Ge3Sb2Ga4 [C2/m]
functional: ML-r2SCAN
optical reflectivity R at 550 nm: 46.9 %